* NaCl(100) [Fm$\bar{3}$m] on top of ZrS$_{2}$(0001) [P$\bar{3}$m1]: ML-r2SCAN+rVV10 with HSE06 band edges ΔE$_{v}$ (NaCl relative to ZrS$_{2}$) -0.69 eV
* Pr$_{5}$Si$_{3}$ (I4/mcm): ML-r2SCAN meta-GGA resistivity ρ at 300 K 177 μΩ-cm
* Ba6Bi2Te3 (C2/m): ML-r2SCAN+rVV10 bulk elastic modulus 22.9 GPa
* amorphous Ge60Zn40 oxide: ML-r2SCAN+rVV10 (remark: a learned potential made the glass) Young modulus 71 GPa